## Li12La3As7 (No. 1), (10-2) slab
ML-DFT-r2SCAN results
surface energy: 0.70 J/m²

## Bi3Co on an a-ZrO2 substrate
ML-DFT-r2SCAN results
remark: a learned potential made the glass; this method failed a lab check
metal gate effective work function: 4.37 eV

## Sr2NiSi (No. 62), (100) slab
an ML model of the study of adsorption in HSE06 (starting from r2SCAN's structures) results
hydrogen adsorption energy calculated with the HSE06 hybrid functional: -0.76 eV

## Cu5MnGe (No. 65)
ML-DFT-HSE06 results
predicted E_gap: 0.00 eV

## LiTa3Al4 (No. 139), (114) slab
ML-DFT-r2SCAN results
workfunction: 4.38 eV

## Cs4SnTe4 (P42/nmc)
ML-r2SCAN+rVV10 results
conduction-band effective mass: 0.86 m_0

## amorphous Si47La45Ge8 oxide
ML-DFT-r2SCAN results
remark: a learned potential made the glass
static relative permittivity: 13.0

## Sc5AlBi2Te2Pt2 (P-3m1)
ML-DFT-r2SCAN results
predicted E_gap: 0.00 eV

## TaRh6Sn (No. 123)
ML-r2SCAN, quasi-harmonic to first order results
r²SCAN orientation-averaged coefficient of linear thermal expansion at 300 K: 8.8 10⁻⁶/K

## Ta5Si5NiIr (No. 25)
ML-DFT-r2SCAN results
bulk modulus B: 226 GPa

## manganese (Mn) (No. 194)
ML-DFT-r2SCAN results
plasma frequency: 3.33 eV

## Y6MoO12 (No. 148), hydrogen interstitial defect (H_i)
ML-DFT-HSE06 results
remark: further charges may be stable
(1+/0) CTL above the VBM: 2.78 eV

## Sc7Ga7Co2Ni (No. 1), (2-11) slab
ML-DFT-r2SCAN results
nitrogen adsorption energy calculated with the r²SCAN functional: -2.08 eV

## Cs2La2S3 (No. 164)
ML-DFT-r2SCAN results
predicted E_gap: 0.00 eV

## Nb9IrRh2 (Fmmm)
ML-DFT-PBEsol results
intrinsic resistivity at 300 K: 34.5 uOhm cm

## RbRu(CN)3 (No. 225), (100) slab
ML-r2SCAN+rVV10 results
surface energy: 0.78 J/m²